Learned estimates of DFT results for real and hypothetical materials.

Calculations on ordered Zr$_{2}$In$_{0.5}$Al$_{0.5}$ (Cmcm, no. 63) with ML-r2SCAN meta-GGA yield an electronic density of states at the Fermi level N(E$_{F}$) of 0.77 per eV per atom. Calculations on Au$_{2}$LaScSb$_{2}$ (P6$_{3}$/mmc, no. 194) with ML-r2SCAN+rVV10 yield a longitudinal elastic wave velocity (v$_{l}$) of 3.76 km/s.